Surrogate-model predictions

At the ML-estimated r²SCAN+rVV10 level, a Fe3Al2Si4(001) [Cmcm]/Sr(10-10) [P63/mmc] stack shows a work of separation of 2.27 J/m².

According to ML-estimated r²SCAN+rVV10, a Sr3P2O8(01-12) [R-3m]/Ca2PI(10-14) [R-3m] stack has a work of separation of 0.71 J/m².

According to ML-estimated r²SCAN+rVV10, an AgGaTe2(101) [I-42d]/GeSb2Te4(0001) [R-3m] stack has a work of separation of 0.21 J/m².

At the ML-estimated r²SCAN+rVV10 level, a LaPt2(110) [Fd-3m]/NiAl(110) [Pm-3m] stack shows a work of separation of 3.03 J/m².

According to ML-estimated r²SCAN+rVV10, a RbTmO2(10-14) [R-3m]/Cs2TeCl6(110) [Fm-3m] stack has a work of separation of 0.4 J/m².

According to ML-estimated r²SCAN+rVV10, an InSb(100) [F-43m]/BeO2H2(001) [P212121] stack has a work of separation of 0.41 J/m².

At the ML-estimated r²SCAN+rVV10 level, a NiSb(10-11) [P63/mmc]/ThNi2(10-10) [P6/mmm] stack shows a work of separation of 3.11 J/m².

According to ML-estimated r²SCAN+rVV10, I4/m Ti5Te4(110) on P-3m1 Ho2O2Se(01-11) (remark: this method failed a lab check: work of separation) has a work of separation of 1.16 J/m².

According to ML-estimated r²SCAN+rVV10, Fd-3m LaNi2(111) on Im-3m W(110) has a work of separation of 3.2 J/m².

According to ML-estimated r²SCAN+rVV10, a Zr5Te4(100) [I4/m]/ScS(100) [Fm-3m] stack has a work of separation of 0.49 J/m².

At the ML-estimated r²SCAN+rVV10 level, a Ni3Sn4(001) [C2/m]/Y2C3(110) [I-43d] stack shows a work of separation of 2.17 J/m².

At the ML-estimated r²SCAN+rVV10 level, a Hf2Si(001) [I4/mcm]/Zr(10-10) [P63/mmc] stack shows a work of separation of 3.6 J/m².

According to ML-estimated r²SCAN+rVV10, Im-3m Ra(110) on Fm-3m LiBr(100) (remark: this method failed a lab check: work of separation) has a work of separation of 0.34 J/m².

According to ML-estimated r²SCAN+rVV10, a Na(110) [Im-3m]/KBr(100) [Fm-3m] stack (remark: this method failed a lab check: work of separation) has a work of separation of 0.14 J/m².

According to ML-estimated r²SCAN+rVV10, a V2O5(001) [P21/m]/SrS(100) [Fm-3m] stack has a work of separation of 0.51 J/m².

According to ML-estimated r²SCAN+rVV10, a Cu(100) [Fm-3m]/Ti(10-11) [P63/mmc] stack has a work of separation of 3.92 J/m².

According to ML-estimated r²SCAN+rVV10, a W2C(010) [Pbcn]/Ga2O3(10-11) [R-3c] stack (remark: this method failed a lab check: work of separation) has a work of separation of 3.19 J/m².

At the ML-estimated r²SCAN+rVV10 level, Cmcm ZrGe2(010) on Cmcm VB(010) shows a work of separation of 4.16 J/m².

According to ML-estimated r²SCAN+rVV10, an YFeO3(100) [Pnma]/InAs(110) [F-43m] stack has a work of separation of 0.82 J/m².

According to ML-estimated r²SCAN+rVV10, a PdGa(100) [P213]/PaAs2(001) [P4/nmm] stack has a work of separation of 1.55 J/m².

At the ML-estimated r²SCAN+rVV10 level, Cmcm SrSn(111) on P63/mmc Pt2B(0001) shows a work of separation of 2.54 J/m².

According to ML-estimated r²SCAN+rVV10, a Ta2AlC(0001) [P63/mmc]/Sr2TiO4(001) [I4/mmm] stack (remark: this method failed a lab check: work of separation) has a work of separation of 1.37 J/m².

According to ML-estimated r²SCAN+rVV10, P21/c La2Si2O7(001) on Ibam SiSe2(110) has a work of separation of 0.31 J/m².

At the ML-estimated r²SCAN+rVV10 level, a NiAl(110) [Pm-3m]/ZnAl2O4(110) [Fd-3m] stack (remark: this method failed a lab check: work of separation) shows a work of separation of 1.5 J/m².